ML-r2SCAN gives Ni2GdB2 [I4/mmm] a bulk modulus B of 159 GPa.
ML-r2SCAN gives amorphous SiO2/HfO2 with an oxide layer of 75% Cs and 25% Sr (remark: a learned potential made the glass; this method failed a lab check; the HfO2 is largely crystalline) a gate threshold voltage shift of -2.06 V.
ML-r²SCAN+rVV10 gives Nb2Se [P4/nmm] a bulk modulus B of 83 GPa.
ML-r2SCAN predicts that amorphous Fe57Co16B15Zr12 (remark: a learned potential made the glass) has a ρ of 7.4 g/cm³.
ML-r2SCAN predicts that a (100)-oriented GeAsN3 surface [P2_1] has an ionization potential (IP) of 6.9 eV.
ML-r²SCAN+rVV10 with HSE06 band edges gives P63mc ZnO(10-10) on Pmn21 Cu2MgSiSe4(010) a valence band step from the substrate to the film of -1.5 eV.
ML-DD-RSH-CAM gives the point defect H_i in silver pyrotungstate (Ag2W2O7) [P-1] (remark: further charges may be stable) a (0/-) thermodynamic transition level above the valence band edge of 3.5 eV.
an ML model of a dielectric-dependent hybrid with spin–orbit coupling predicts that La0.5Bi0.5Ga0.75In0.25O3/LaGaO3 on SrTiO3(001) (remark: this method failed a lab check) has a conduction band step from the first layer to the second layer of 0.9 eV.
an ML model of the study of adsorption in HSE06+D4 (starting from r²SCAN's structures) gives a (11-20)-oriented CeTeSe surface [P3m1] an adsorption energy of hydrogen from HSE06 with the D4 dispersion correction of -0.2 eV.
ML-r²SCAN+rVV10 gives a two-layer NbTe4S slab (remark: this method failed a lab check) an interfacial work of separation of 0.34 J m⁻².
ML-r²SCAN+rVV10 with HSE06 band edges predicts that Al3Sc(111) on Al2O3(01−12) (corundum structure) has an n-type SBH of 3.5 eV.
ML-r2SCAN predicts that a neutral Se vacancy in Ca3CdMgAs2Se2 [R3m] (Se-rich) has a ΔEf of 5.2 eV.
ML-r2SCAN predicts that the (10-1) surface of MnZn3O4 [Cm] has a surface energy γ of 1.1 J m⁻².
ML-r2SCAN predicts that HfMgY2O6 [R3] has a modulus of rigidity (G) of 72 GPa.
ML-r²SCAN+U gives SnFe2AsO6 [P1] a mh* of 13 mₑ.
ML-r2SCAN gives the neutral point defect V_Nb in Nb5Nd3O15 [P4/mbm] (Nb-rich) a ΔEf of 1.6 eV.
ML-r²SCAN+rVV10 gives InB10N2H6I4Br2 [P-1] a mh* of 2.7 mₑ.
ML-r²SCAN+D3 predicts that GaAsSeS glass (atomic ratio Ga:As:Se:S = 8:10:71:11) (remark: a learned potential made the glass) has an E_form of -0.1 eV atom⁻¹.
ML-r²SCAN+rVV10 with HSE06 band edges gives the point defect Na_Sr in AgScSrSe3 [Cmcm] (in the growth that favours it most) (remark: further charges may be stable) a formation energy with the Fermi level at midgap of -0.3 eV.
ML-r²SCAN with HSE06 band edges predicts that the point defect Gd_Sr in distrontium divanadate (Sr2V2O7) [C2/m] (remark: further charges may be stable; 4f levels left out) has a (+/0) thermodynamic transition level above the valence band edge of 4.0 eV.
ML-r²SCAN+U and HSE06 gives FeSrF5 [C2/c] a static dielectric constant κ of 7.
ML-r2SCAN gives YMnWO6 [Pna21] a static dielectric constant κ of 21.
ML-r²SCAN+rVV10 gives PdMg2MnO6 [Pnma] an E_f of -2.0 eV atom⁻¹.
ML-r²SCAN+rVV10 predicts that Sn–Ga–Zn–O glass (19.5 at.% Sn, 10.9 at.% Ga, 7.1 at.% Zn and 62.5 at.% O) (remark: a learned potential made the glass) has a Young's modulus E of 124 GPa.